Learned estimates of DFT results for known or invented materials.

Within ML-r2SCAN+rVV10, the SrMoO4 (001) (scheelite structure)–La (001) interface (remark: this method failed a lab check) is found to have a work of separation of 1.68 J m⁻².

Ir(111) on Mo-ended MoC(0001) (tungsten carbide structure) was studied in ML-r2SCAN+rVV10 (remark: this method failed a lab check), where its work of separation equals 5.89 J m⁻².

Within ML-r2SCAN+rVV10, the KCl (001) (rock salt structure)–Bi (0001) interface (remark: this method failed a lab check) is found to have a work of separation of 0.19 J m⁻².

NiAl(110) on OsO2(110) (rutile structure) was studied in ML-r2SCAN+rVV10 (remark: this method failed a lab check), where its work of separation equals 2.54 J m⁻².

Within ML-r2SCAN+rVV10, the Sr-terminated SrVO3 (001) (cubic perovskite structure)–Ni (111) interface (remark: this method failed a lab check) is found to have a work of separation of 1.24 J m⁻².

Within ML-r2SCAN+rVV10, the WSi2 (101) (molybdenum disilicide structure)–CuPd (110) interface (remark: this method failed a lab check) is found to have a work of separation of 3.79 J m⁻².

the B-terminated AlB2 (10−14) (aluminium diboride structure)–Mo (110) interface was studied in ML-r2SCAN+rVV10 (remark: this method failed a lab check), where its work of separation equals 4.21 J m⁻².

the Ta2Si (101) (CuAl2 structure)–CuAu (101) interface was studied in ML-r2SCAN+rVV10 (remark: this method failed a lab check), where its work of separation equals 3.41 J m⁻².

the AlF3 (10−10) (rhombohedral trifluoride structure)–Sn (100) interface was studied in ML-r2SCAN+rVV10 (remark: this method failed a lab check), where its work of separation equals 0.19 J m⁻².

the Ta2C (01−12) (anti-CdI2 structure)–Pt (111) interface was studied in ML-r2SCAN+rVV10 (remark: this method failed a lab check), where its work of separation equals 4.90 J m⁻².

Within ML-r2SCAN+rVV10, the Ta2O5 (100) (B-type pentoxide structure)–Pb (111) interface (remark: this method failed a lab check) is found to have a work of separation of 0.41 J m⁻².

Within ML-r2SCAN+rVV10, the V-terminated V3Si (001) (A15 structure)–Na (110) interface (remark: this method failed a lab check) is found to have a work of separation of 1.31 J m⁻².

Within ML-r2SCAN+rVV10, the Mg-terminated KMgF3 (001) (cubic perovskite structure)–Ag (111) interface (remark: this method failed a lab check) is found to have a work of separation of 0.46 J m⁻².

Within ML-r2SCAN+rVV10, the Ta-terminated TaN (0001) (tungsten carbide structure)–Pt (111) interface (remark: this method failed a lab check) is found to have a work of separation of 6.30 J m⁻².

Within ML-r2SCAN+rVV10, the TiC (001) (rock salt structure)–Zn (0001) interface (remark: this method failed a lab check) is found to have a work of separation of 1.53 J m⁻².

Within ML-r2SCAN+rVV10, the Sr-terminated SrVO3 (001) (cubic perovskite structure)–Ni (001) interface (remark: this method failed a lab check) is found to have a work of separation of 1.36 J m⁻².